Estimated by a model fitted to DFT

Tc (10-11) deposited on Tm (10-11) by ML-estimated r²SCAN+rVV10 -> work per unit area to separate the interface into two free surfaces 3.88 J/m^2
Zr (0001)/VSi2 (0001) by ML-estimated r²SCAN+rVV10 (remark: this method has passed no lab check, and failed one on pairs that react) -> reversible work per unit area to separate the interface into two free surfaces 4.04 J/m^2
Pnnm RuSb2(010) on R-3m Ba3As2O8(0001) by ML-estimated r²SCAN+rVV10 -> work per unit area to separate the interface into two free surfaces 0.32 J/m^2
I41/a SrMoO4(001) on F-43m ZnSe(100) by ML-estimated r²SCAN+rVV10 -> work per unit area to separate the interface into two free surfaces 0.76 J/m^2
VRh3 (100) deposited on InGaSb2 (100) [zincblende (110)] by ML-estimated r²SCAN+rVV10 (remark: this method failed a lab check: work of separation) -> work per unit area to separate the interface into two free surfaces 2.81 J/m^2
ZrTe (10-11) deposited on MgBr2 (0001) by ML-estimated r²SCAN+rVV10 (remark: this method failed a lab check: work of separation) -> work per unit area to separate the interface into two free surfaces 0.43 J/m^2
Ti8Se3 (001) deposited on CaF2 (110) by ML-estimated r²SCAN+rVV10 (remark: this method failed a lab check: work of separation) -> work per unit area to separate the interface into two free surfaces 0.95 J/m^2
TaP (101) deposited on MnF2 (101) by ML-estimated r²SCAN+rVV10 (remark: this method failed a lab check: work of separation) -> work per unit area to separate the interface into two free surfaces 1.22 J/m^2